Machine-learning estimates, not calculations

| crystal | functional | remark | W_sep [J/m^2] |
|---|---|---|---|
| Fm-3m Pt(111) on R-3m Sr2NI(0001) | estimated r2SCAN+rVV10 | this method failed a lab check: work of separation | 0.4 |
| film of body-centered cubic V (100) on bcc Cs (111) | estimated r2SCAN+rVV10 | - | 0.6 |
| film of orthorhombic CaAg (010) on cubic ScPdSb (110) | estimated r2SCAN+rVV10 | this method failed a lab check: work of separation | 1.7 |
| film of cubic TiN (100) on tetragonal Pd4S (110) | estimated r2SCAN+rVV10 | - | 2.4 |
| film of rhombohedral Ni3S2 (10-11) on tetragonal BaNb7O9 (001) | estimated r2SCAN+rVV10 | - | 1.3 |
| Pm-3m YbHg(110) on P4/mmm MnPt(110) | estimated r2SCAN+rVV10 | - | 2.5 |
| film of inverse perovskite Ti3AlN (110) on β-ZrMo2O8 (001) | estimated r2SCAN+rVV10 | this method failed a lab check: work of separation | 4.2 |
| film of orthorhombic Ru2Si (010) on cubic BaF2 (110) | estimated r2SCAN+rVV10 | this method failed a lab check: work of separation | 0.6 |
| film of cubic TbHg (111) on rhombohedral MoB2 (10-14) | estimated r2SCAN+rVV10 | - | 2.8 |
| film of tetragonal NbAs (103) on monoclinic Ta2O5 (110) | estimated r2SCAN+rVV10 | this method failed a lab check: work of separation | 0.8 |
| film of hexagonal Sm (0001) on cubic SrPd2 (111) | estimated r2SCAN+rVV10 | - | 2.1 |
| film of orthorhombic CaCl2 (110) on hexagonal BeO (10-10) | estimated r2SCAN+rVV10 | - | 0.6 |
| film of rhombohedral Bi (0001) on chalcopyrite CuInTe2 (110) | estimated r2SCAN+rVV10 | this method failed a lab check: work of separation | 0.3 |
| film of cubic YIr2 (111) on tetragonal Sr2ZnN2 (001) | estimated r2SCAN+rVV10 | this method failed a lab check: work of separation | 1.9 |
| film of rhombohedral KYS2 (10-14) on trigonal CaI2 (0001) | estimated r2SCAN+rVV10 | - | 0.2 |
| film of orthorhombic Ru5Si3 (110) on monoclinic Cu2GeSe3 (010) | estimated r2SCAN+rVV10 | this method failed a lab check: work of separation | 2.5 |
| Im-3m Ir3Ge7(110) on P63/mmc Cd(10-11) | estimated r2SCAN+rVV10 | - | 1.9 |
| film of cubic HfW2 (110) on orthorhombic perovskite YScO3 (100) | estimated r2SCAN+rVV10 | this method failed a lab check: work of separation | 2.5 |
| Cu (001) on a MoSi2 (101) substrate | estimated r2SCAN+rVV10 | this method has passed no lab check, and failed one on pairs that react | 3.3 |
| P4/mmm CoPt(100) on I4/mmm TiH2(112) | estimated r2SCAN+rVV10 | - | 3.6 |
| Cmme Pb2OClF(001) on I-42d ZnGeAs2(101) | estimated r2SCAN+rVV10 | - | 0.5 |
| film of cubic NdB6 (111) on trigonal Tm2O2S (0001) | estimated r2SCAN+rVV10 | this method failed a lab check: work of separation | 1.5 |
| film of cubic Mo3Ga (100) on hexagonal Nb3Te4 (10-10) | estimated r2SCAN+rVV10 | - | 2.3 |
| RuAl (110) on a BaO (110) substrate | estimated r2SCAN+rVV10 | this method failed a lab check: a work of adhesion's change between two substrates | 1.3 |
| film of B1 NdTe (100) on body-centered cubic Na (100) | estimated r2SCAN+rVV10 | - | 0.4 |
| Pm-3m ThRh3(111) on P6422 TaSi2(0001) | estimated r2SCAN+rVV10 | - | 4.3 |
| I4/mmm Na4OI2(001) on P42/mnm SnO2(110) | estimated r2SCAN+rVV10 | - | 0.5 |
| film of orthorhombic V3B4 (110) on CuAu-I-type MnPt (001) | estimated r2SCAN+rVV10 | - | 4.1 |
| film of cubic LaMg (100) on α-Ga (111) | estimated r2SCAN+rVV10 | - | 2.7 |
| Cd(0001) on Li3PO4(010) (lithiophosphate structure) | estimated r2SCAN+rVV10 | this method failed a lab check: a work of adhesion's change between two substrates | 0.4 |
| film of hexagonal Cr2AlC (10-10) on orthorhombic MgB4 (001) | estimated r2SCAN+rVV10 | this method failed a lab check: work of separation | 2.1 |
| film of bct In (101) on layered hexagonal MgMoN2 (10-12) | estimated r2SCAN+rVV10 | this method failed a lab check: work of separation | 1.3 |